Estimates for ideal, clean interfaces

When Pm-3m YZn(110) on Pa-3 MgTe2(110) is calculated with ML-estimated r2SCAN+rVV10 (remark: this method failed a lab check: work of separation), the work of separation is 2.1 J m-2.
When Ti5Si3 (10-10) (P6_3/mcm) with a LaRh (010) (Cmcm) overlayer is calculated with ML-estimated r2SCAN+rVV10, the work of separation is 2.64 J m-2.
We ran ML-estimated r2SCAN+rVV10 on ZrO2 (001) (P4_2/nmc) with a Cd (0001) (P6_3/mmc) overlayer (remark: this method failed a lab check: work of separation) and found that its work of separation is 0.55 J m-2.
We ran ML-estimated r2SCAN+rVV10 on HfPdSn (110) (F-43m) with a La2Hf2O7 (110) (Fd-3m) overlayer and found that its work of separation is 1.29 J m-2.
When Ni (100) (Fm-3m) with a V2C (110) (Pbcn) overlayer is calculated with ML-estimated r2SCAN+rVV10, the work of separation is 4.86 J m-2.
When P212121 KAs(001) on C2/m CuNbO3(110) is calculated with ML-estimated r2SCAN+rVV10, the work of separation is 0.89 J m-2.
When Ti2N (210) (P4_2/mnm) with an Ir (111) (Fm-3m) overlayer is calculated with ML-estimated r2SCAN+rVV10, the work of separation is 5.25 J m-2.
When HoRh (110) (Pm-3m) with a Ta (100) (Im-3m) overlayer is calculated with ML-estimated r2SCAN+rVV10, the work of separation is 3.65 J m-2.
We ran ML-estimated r2SCAN+rVV10 on the Al-ended 211 MAX-structured Ti2AlN (0001)–Ca (001) interface (remark: this method has passed no lab check, and failed one on pairs that react) and found that its work of separation is 1.57 J m-2.
We ran ML-estimated r2SCAN+rVV10 on F-43m GaSb(110) on Cmce LaOS(201) and found that its work of separation is 0.69 J m-2.
When PdCoO2 (01-15) (R-3m) with an IrSi (011) (Pnma) overlayer is calculated with ML-estimated r2SCAN+rVV10, the work of separation is 2.91 J m-2.
When Pm-3m RuAl(110) on Fm-3m TiN(100) is calculated with ML-estimated r2SCAN+rVV10, the work of separation is 2.75 J m-2.
We ran ML-estimated r2SCAN+rVV10 on Ca(111) on Y-ended YB2(11−21) (aluminium diboride structure) (remark: this method has passed no lab check, and failed one on pairs that react) and found that its work of separation is 1.29 J m-2.
When Ir3Si (001) (I4/mcm) with an Ac (110) (Fm-3m) overlayer is calculated with ML-estimated r2SCAN+rVV10, the work of separation is 3.56 J m-2.
When LaB6 (111) (Pm-3m) with a W (111) (Im-3m) overlayer is calculated with ML-estimated r2SCAN+rVV10, the work of separation is 3.13 J m-2.
When Sr3BiN (110) (Pm-3m) with an InTe (100) (Fm-3m) overlayer is calculated with ML-estimated r2SCAN+rVV10 (remark: this method failed a lab check: work of separation), the work of separation is 0.82 J m-2.
When HoTl (100) (Pm-3m) with a Hf2Ge (101) (I4/mcm) overlayer is calculated with ML-estimated r2SCAN+rVV10, the work of separation is 2.81 J m-2.
We ran ML-estimated r2SCAN+rVV10 on GaAs (110) (F-43m) with a Co2FeSi (111) (Fm-3m) overlayer (remark: this method failed a lab check: work of separation) and found that its work of separation is 2.56 J m-2.
When TiB (001) (Pnma) with a Ni (100) (Fm-3m) overlayer is calculated with ML-estimated r2SCAN+rVV10, the work of separation is 4.34 J m-2.
When Bi2O2Te (101) (I4/mmm) with an InSe (0001) (P6_3/mmc) overlayer is calculated with ML-estimated r2SCAN+rVV10, the work of separation is 0.3 J m-2.
We ran ML-estimated r2SCAN+rVV10 on NbN (100) (Fm-3m) with a TiRu (111) (Pm-3m) overlayer and found that its work of separation is 3.09 J m-2.
We ran ML-estimated r2SCAN+rVV10 on Pnma PtSi(100) on C2/c LiTa3O8(110) (remark: this method failed a lab check: work of separation) and found that its work of separation is 0.76 J m-2.
When HfS2 (0001) (P-3m1) with an YSi (001) (Cmcm) overlayer is calculated with ML-estimated r2SCAN+rVV10 (remark: this method failed a lab check: work of separation), the work of separation is 0.93 J m-2.
We ran ML-estimated r2SCAN+rVV10 on PdCu3 (110) (Pm-3m) with a HoTl (110) (Pm-3m) overlayer and found that its work of separation is 3.35 J m-2.